Surrogate-model predictions

Compound, Method, Work of separation per unit area [J m⁻²]
P21/c Ba2TiO4(001) on R-3m NaLuS2(10-14), estimated r2SCAN+rVV10, 1.1